ML estimates for materials that may not exist (not first-principles results):

ML-DFT-HSE06 predicts that the cesium cadmium chromium chloride CsCdCrCl₆ in P312 has an estimated Eg of 4.20 eV.
ML-DFT-HSE06 predicts that RaSrCaH4Cl2 in I4mm has an estimated Eg of 3.40 eV.